ML-DFT-r2SCAN gives LuPd2Zn [P63/mmc] a net magnetic moment of 0.000 μB per atom.

ML-r2SCAN + SOC predicts that C$_{10}$H$_{14}$B$_2$K$_4$N$_2$O$_4$Pt [No. 2] has a valence spin splitting coefficient α of 0.0000 eV Å.

ML-DFT-r2SCAN predicts that Y$_8$Ir$_{17}$Pt$_3$Se$_2$S$_{28}$ [No. 99] has a reflectance (650 nm) of 39.5 %.

ML-DFT-r2SCAN gives Rh$_4$GeSi$_3$ [No. 11] an interband ε2 (1 eV) of 7.9.

ML-DFT-r2SCAN gives Sr2Ni3AuAs4 [P-4m2] a mean interband ε2 from 800 to 2500 nm of 34.3.

ML-r2SCAN+rVV10 predicts that the (010) TlAgPaTe$_3$ surface [No. 63] has an estimated gap at face of 0.52 eV.

ML-DFT-r2SCAN predicts that Cd$_2$O$_3$ [No. 43] has a size of hydrostatic d of 3.68 pC/N.

ML-r2SCAN+rVV10 gives a film of tetragonal Ga$_2$AsP(100) [zincblende (110)] on orthorhombic Pb$_3$O$_4$(100) an interface dipole of 0.00 eV.

ML-r2SCAN+rVV10 gives HgInAlSe4 [I-4] (at 300 K) a lattice thermal diffusivity of 1.19 mm²/s.

ML-r2SCAN+rVV10 predicts that amorphous Ge39Sb20S41 (remark: a learned potential made the glass) has a mean coordination of 3.0.

ML-DFT-r2SCAN predicts that CaCu$_4$Zn$_6$ [No. 187] has an elastic constant (C13) of 75 GPa.

ML-r2SCAN+U gives MgFeMoO4 [Imma] a largest spin moment within a sphere of 3.95 μB.